Predictions of a model fitted to DFT (not first-principles results):

1. AgFeHfS$_4$(011) surface [Imma]: ML-r²SCAN surface energy 0.5 J/m²
2. FePd$_7$(331) surface [Fm-3m]: ML-r²SCAN surface energy 1.8 J/m²
3. Al$_9$Pt$_3$Sc$_2$(110) surface [C2/c]: ML-r²SCAN surface energy 1.7 J/m²
4. Ru$_5$TaTe$_8$(010) surface [P1]: ML-r²SCAN+rVV10 surface energy 0.7 J/m²
5. ScFeCoSi2 [C2/m], (131) surface: ML-r²SCAN surface energy 1.9 J/m²
6. Co$_2$NiPt(001) surface [I-4m2]: ML-r²SCAN surface energy 2.3 J/m²
7. Ti3NbAs2 [Pmc21], (021) surface: ML-r²SCAN+rVV10 surface energy 2.1 J/m²
8. PbSbSSeBr [Pnma], (121) surface: ML-r²SCAN+rVV10 surface energy 0.3 J/m²